Importantly, the ML-estimated heat of formation of hexagonal SrV<sub>5</sub> (P6/mmm) is 0.18 eV/atom.
Importantly, the ML-estimated heat of formation of CaCCl6 is -1.33 eV/atom.